Estimates for ideal, clean interfaces

{"formula": "LiF(110) covered by Cu(001)", "xc": "ML-estimated r²SCAN+rVV10", "remark": "this method failed a lab check: a work of adhesion's change between two substrates", "work of separation [J/m²]": 0.56}